TlYGeS4 in #189 | ML-r2SCAN+rVV10 | hole mass: 0.97 m_e
Mg2ScRu2 in #12 | ML-DFT (r2SCAN) | predicted band gap: 0.00 eV
YNb7O19 in #188 | ML-DFT (r2SCAN) | mean linear thermal expansion at 300 K: 6.0 ppm/K
LiAlSn2F12 in #2 | ML-DFT (r2SCAN) (remark: without LO-TO splitting) | highest zone-center phonon: 714 cm⁻¹
Y3Rh2 in #59 | ML-r2SCAN+rVV10 | bulk modulus: 83 GPa
amorphous GeO2-TiO2-Nb2O5 (molar ratio 71.2:24.1:4.7) | ML-r2SCAN+rVV10 (remark: a learned potential made the glass) | formation energy: -2.17 eV/atom
amorphous Zr0.8Ca0.2O0.48N0.88 | ML-DFT (r2SCAN) (remark: a learned potential made the glass) | static dielectric constant: 26.3
monolayer SnS2 on Ga(010) | ML-r2SCAN+rVV10 with HSE06 band edges (remark: this method failed a lab check) | electron barrier: 0.77 eV
YGeNi6 in Pnnm | ML-DFT (r2SCAN) | formation energy: -0.32 eV per atom
LaPd5 deposited on GaP(001) | ML-r2SCAN with HSE06 band edges (remark: this method failed a lab check) | electron barrier: 1.29 eV
interface of Zn0.8125Mg0.1875O with Mg0.8125Cd0.1875O, (10−10) orientation, at the in-plane lattice constant of GaN | ML-HSE06+SOC (remark: this method failed a lab check) | electron barrier from the first layer into the second: 0.23 eV
InP (indium phosphide) in #216, silver replacing indium (Ag(In)) | an ML model of the study of a defect (r2SCAN+rVV10, against HSE06's band edges, with one trapped carrier's self-interaction removed) (remark: further charges may be stable) | defect's formation energy in mid-gap, under the growth that favours it: 1.82 eV
Nb2Pd3Se8 in #55, fluorine replacing selenium (F(Se)) | ML-r2SCAN with HSE06 band edges (remark: further charges may be stable) | transition level above valence band (+1/0): 0.66 eV
LiCr(CO3)2 in #148 | ML-DFT (r2SCAN) | static dielectric constant: 8.0
GeC (germanium carbide) in #166, (01-12) face | ML-DFT (r2SCAN) | surface energy: 1.74 J/m²
β-Al1.25Ga0.75O3/β-In0.25Ga1.75O3 on β-Ga2O3(001) | an ML model of a dielectric-dependent hybrid+SOC (remark: this method failed a lab check) | electron barrier from the first layer into the second: -1.26 eV